{"formula": "Cu2NiSr3", "sg": "P-3m1, trigonal", "xc": "ML-r2SCAN meta-GGA", "shear modulus [GPa]": 14.4}